Neural-network predictions for materials that may not exist (not calculations)

When the AgCl(100)/ZnO(101̄0) interface is calculated with ML-r2SCAN+rVV10 (remark: this method failed a lab check), the work of interfacial separation is 1.01 J m⁻².
When Cs₄Pb₈Sn in I4mm, tetragonal is calculated with ML-HSE06, the predicted energy gap is 1.01 eV.
We ran ML-r2SCAN+rVV10 on the KMgF₃(100)/Sr₃P₄(110) interface (remark: this method failed a lab check) and found that its work of interfacial separation is 0.68 J m⁻².
When Cu₃Au₁₂Zn in P4/mmm, tetragonal is calculated with ML-r2SCAN, the Drude plasma energy ħΩ_p is 7.48 eV.
When GeCrAl₂O₆ in R3, rhombohedral is calculated with ML-r2SCAN+U, the bulk modulus is 235 GPa.
When a Li-on-Mg substitution (Li_Mg) in Mg₃BaTe₄ in P4̄3m, cubic is calculated with ML-HSE06 (remark: further charges may be stable), the transition level ε(-1/0) measured from the VBM is 0.54 eV.
We ran ML-r2SCAN with HSE06 band edges on ScNiSi on Si(001), with segregated Au (remark: this method failed a lab check) and found that its electron barrier height is 0.34 eV.
When bismuth-arsenic-selenium glass (8 at.% Bi, 23 at.% As and 69 at.% Se) is calculated with ML-r2SCAN+rVV10 (remark: a learned potential made the glass), the mass density (ρ) is 4.67 g/cm³.